A fitted model's guesses for materials that may not exist (not calculations).

ML-r²SCAN predicts that crystalline Os in contact with amorphous HfSiO4 (remark: a learned potential made the glass; this method failed a lab check) has an effective work function of 5.0 eV.
ML-r²SCAN with HSE06 band edges gives the Er5Ga3/Ge(111) interface (remark: this method failed a lab check; 4f levels left out) an electron barrier of 0.4 eV.
ML-r²SCAN gives the (001) surface of Ba8Sc3C4N12 in I4/mmm a work function of 2.1 eV.
ML-r²SCAN predicts that Cs4CaY2Ag6F18 in P4/nmm has a static permittivity of 10.
ML-r²SCAN gives crystalline HfAlN2 in contact with amorphous ZrO2 (remark: a learned potential made the glass; this method failed a lab check) an effective work function of 3.6 eV.
ML-r²SCAN+rVV10 gives an Ir(111) contact to single-layer MoSSe (S side down) a unrelaxed work of separation of 1.4 J/m².
ML-r²SCAN+rVV10 predicts that amorphous Ge49Se32Te19 (remark: a learned potential made the glass) has a formation energy of 0.0 eV/atom.
ML-r²SCAN+rVV10 with HSE06 band edges gives the V(110)/PbF2(111) interface an electron barrier of 2.2 eV.
ML-r²SCAN with HSE06's shift predicts that amorphous Si57Ti23Ge20 oxide (remark: a learned potential made the glass; this method failed a lab check) has an estimated Tauc gap of 4.9 eV.
ML-r²SCAN+rVV10 predicts that a Cu(100) contact to single-layer BiOBr has a unrelaxed work of separation of 0.5 J/m².
ML-HSE06 + spin-orbit coupling gives In0.5625Al0.125Ga0.3125As/AlSb on In0.9375Ga0.0625P(001) (remark: this method failed a lab check) an electron barrier from the first layer into the second of 0.7 eV.
ML-r²SCAN predicts that an isolated Ge impurity in Sn in I41/amd has a heat of solution from its element of 0.5 eV.
ML-r²SCAN with hybrid band edges predicts that amorphous Hf0.6Tm0.4O1.8 on GaN (remark: a learned potential made the glass; this method failed a lab check; 4f levels left out) has an electron barrier of 1.8 eV.
ML-r²SCAN gives CsSmGaH7 in P2/c (remark: 4f levels left out) an estimated band gap of 3.0 eV.
ML-r²SCAN predicts that CaGeF4 in Pba2 has a hole mass of 4 m_e.
ML-r²SCAN+rVV10 with HSE06 band edges gives Ca3SiO(110) (Pnma) deposited on Li2AgSb(110) (F-43m) a valence offset (film less substrate) of -0.1 eV.